Neural-network predictions for possibly hypothetical materials.

formula	symmetry	functional	estimated electronic band gap [eV]
CuAl$_{2}$AsS$_{2}$	Cmc2$_{1}$	ML-DFT-HSE06	2.31
Mg$_{2}$AlO$_{4}$	Imma	ML-DFT-HSE06	1.18
C$_{15}$H$_{18}$Br$_{2}$O	P-1	ML-DFT-HSE06	4.39
Sr$_{4}$YbAu$_{2}$F$_{11}$	Amm2	ML-DFT-HSE06	0.72
RbC$_{3}$ON$_{4}$H	C2/c	ML-DFT-HSE06	3.98
Na$_{2}$YBiS$_{4}$	I-4	ML-DFT-HSE06	2.56
Se$_{15}$H$_{15}$F$_{3}$O	P2$_{1}$	ML-DFT-HSE06	2.65
Cs2KSbCl6	Fm-3m	ML-DFT-HSE06	4.13